ZrHfCu6 (Pc) by ML-DFT (r2SCAN) => light transmittance τv of a 10 nm layer 26.2 %
monoclinic Pd-Au-Ga compound PdAu2Ga4 (C2/m, monoclinic) by ML-DFT (r2SCAN) => light transmittance τv of a 10 nm layer 19.9 %
Ni4RuAl5 (P4/mmm) by ML-DFT (r2SCAN) => light transmittance τv of a 10 nm layer 39.1 %
orthorhombic Co4 O1 Pd1 (Cmmm, orthorhombic) by ML-DFT (r2SCAN) => light transmittance τv of a 10 nm layer 21.3 %